{"formula": "Mn4Co3Ge2Rh3", "sg": "P-31m, trigonal", "xc": "ML-r2SCAN meta-GGA", "plasma frequency [eV]": 3.8}
{"formula": "K6IBr5", "sg": "C2/m, monoclinic", "xc": "ML-r²SCAN+rVV10", "hole mass [m_e]": 4}
{"formula": "Ba3In2Bi4", "sg": "C2/c", "xc": "ML-r²SCAN+rVV10", "hole mass [m_e]": 0.27}
{"formula": "SrZrTeSe", "sg": "R3m, rhombohedral", "xc": "ML-HSE06+D3", "remark": "without LO-TO splitting", "highest zone-center phonon [cm⁻¹]": 222}
{"formula": "molybdenum manganese boride Mo3MnB3", "sg": "Amm2, orthorhombic", "xc": "ML-r2SCAN meta-GGA", "plasma frequency [eV]": 3.3}
{"formula": "zirconium tin carbide Zr3SnC2", "sg": "P63/mmc, hexagonal", "case": "(11-22) slab", "xc": "ML-r2SCAN meta-GGA", "surface energy [J/m²]": 1.9}
{"formula": "β-(Al0.375Ga0.625)2O3/β-(Al0.75In0.25)2O3 interface on a (−201) β-Al1.5In0.25Ga0.25O3 substrate", "xc": "an ML model of a dielectric-dependent hybrid with spin–orbit coupling", "remark": "this method failed a lab check", "electron barrier from the first layer into the second [eV]": 0.4}
{"formula": "Co2Ni2Ir intermetallic", "sg": "C2/m, monoclinic", "case": "(31-1) slab", "xc": "ML-r2SCAN meta-GGA", "work function [eV]": 5.1}
{"formula": "calcium scandium platinum germanide Ca2ScPt7Ge3", "sg": "I-4m2, tetragonal", "xc": "ML-r2SCAN meta-GGA", "formation energy [eV per atom]": -1.0}
{"formula": "4H-SiC/Nd2Zn2O5 interface", "xc": "ML-r²SCAN with hybrid band edges", "remark": "a learned potential made the glass; this method failed a lab check; 4f levels left out", "electron barrier [eV]": -0.8}
{"formula": "Mg2Si5C5O4", "sg": "P3m1", "case": "(10-11) surface, from the bulk band edges", "xc": "ML-r2SCAN meta-GGA", "ionization energy [eV]": 5.1}
{"formula": "a-Ta0.52Si0.39Al0.09O2.21", "xc": "ML-r2SCAN meta-GGA", "remark": "a learned potential made the glass", "formation energy [eV/atom]": -2.9}
{"formula": "Rb2Te(111) [Fm-3m] grown on Te(10-10) [P3121]", "xc": "ML-r²SCAN+rVV10", "remark": "this method failed a lab check", "work of separation [J/m²]": 0.3}
{"formula": "lanthanum manganese oxide La2Mn2O7", "sg": "Fd-3m, cubic", "xc": "ML-r²SCAN, quasi-harmonic to first order", "mean linear thermal expansion at 300 K by r2SCAN [10⁻⁶/K]": 9}
{"formula": "a-Sc0.32Si0.26Y0.23Al0.19O1.63", "xc": "ML-r2SCAN meta-GGA", "remark": "a learned potential made the glass", "formation energy [eV/atom]": -3.4}
{"formula": "a-Ge0.7Ba0.19Si0.11O1.81", "xc": "ML-r²SCAN with HSE06's shift", "remark": "a learned potential made the glass; this method failed a lab check", "estimated Tauc gap [eV]": 4.6}
{"formula": "AuCu3 contact on SiGe(100)", "xc": "ML-r²SCAN with HSE06 band edges", "remark": "this method failed a lab check", "electron barrier [eV]": 0.7}
{"formula": "radium bismuth oxide Ra2Bi2O5", "sg": "P4mm, tetragonal", "case": "(110) slab", "xc": "ML-r2SCAN meta-GGA", "surface energy [J/m²]": 0.4}
{"formula": "single-layer SnS2 on a Td-MoTe2 electrode", "xc": "ML-r²SCAN+rVV10 with HSE06 band edges", "remark": "this method failed a lab check", "electron barrier [eV]": 0.3}
{"formula": "C9H12ClN3O4", "sg": "P-1, triclinic", "xc": "ML-HSE06 hybrid DFT", "estimated band gap [eV]": 3.5}
{"formula": "LaPtAl4 intermetallic", "sg": "Cmcm, orthorhombic", "xc": "ML-r2SCAN meta-GGA", "phonon-limited resistivity at 300 K [μΩ cm]": 25}
{"formula": "Be4SiGe3O12 (0001) surface", "sg": "R-3c, rhombohedral", "xc": "an ML model of the study of adsorption in HSE06 (starting from r²SCAN's structures)", "adsorption energy of F by HSE06 [eV]": 1.1}
{"formula": "crystalline CdCr/HfO2, interfacial oxygen 2 nm⁻²", "xc": "ML-r2SCAN meta-GGA", "remark": "a learned potential made the glass", "unrelaxed work of separation [J/m²]": 2.1}
{"formula": "Be(0001) on SrO(001) (rock salt structure)", "xc": "ML-r²SCAN+rVV10 with HSE06 band edges", "electron barrier [eV]": 3.4}
{"formula": "Lu3Tc/SiO2", "xc": "ML-r2SCAN meta-GGA", "remark": "a learned potential made the glass", "unrelaxed work of separation [J/m²]": 2.9}
{"formula": "Ca3Zn3Te2O12", "sg": "Ia-3d", "case": "Eu on Zn's site, in the growth that favours it most", "xc": "ML-r²SCAN with HSE06 band edges", "remark": "further charges may be stable", "formation energy with Fermi level in mid gap [eV]": 1.0}
{"formula": "crystalline Mo3VC4 on amorphous Al2O3 with 4.5 O/nm² between them", "xc": "ML-r2SCAN meta-GGA", "remark": "a learned potential made the glass; this method failed a lab check", "effective work function [eV]": 4.4}
{"formula": "amorphous silicon aluminum oxynitride (Al/(Si+Al) = 0.5, N/(N+O) = 0.24)", "xc": "ML-r²SCAN with HSE06's shift", "remark": "a learned potential made the glass; this method failed a lab check", "estimated Tauc gap [eV]": 5.5}
{"formula": "InAlN2", "sg": "Pmc21", "case": "Si on Al's site", "xc": "an ML model of the study of a defect (r²SCAN, against HSE06's band edges, with one trapped carrier's self-interaction removed)", "remark": "further charges may be stable", "defect's formation energy in mid-gap, under the growth that favours it [eV]": -0.7}
{"formula": "GaIr3 intermetallic", "sg": "I4/mmm, tetragonal", "xc": "ML-r²SCAN, quasi-harmonic to first order", "mean linear thermal expansion at 300 K by r2SCAN [10⁻⁶/K]": 8}
{"formula": "ReSi contact on β-Ga2O3(100)", "xc": "ML-r²SCAN with HSE06 band edges", "remark": "this method failed a lab check", "electron barrier [eV]": 0.3}
{"formula": "BaZn2(VO4)2", "sg": "P21/c", "case": "interstitial Ba, in the growth that favours it most", "xc": "ML-r²SCAN with HSE06 band edges", "remark": "further charges may be stable", "formation energy with Fermi level in mid gap [eV]": 1.3}